Learned estimates of DFT results (not simulated directly).

Bi2 K3 Sb1 Sr3 (P6̄2m, no. 189) by ML-r²SCAN+rVV10 => electron band mass 0.148 m₀
Au₃Ca/a-SiO₂ interface by ML-r2SCAN meta-GGA (remark: a learned potential made the glass; this method failed a lab check) => gate electrode EWF 3.40 eV